Calculated results with some random noise added

At the approximate HSE06 level, the N_C-P_Si pair in 4H-SiC shows a fixed-charge binding energy (q = +2) of -1.08 eV.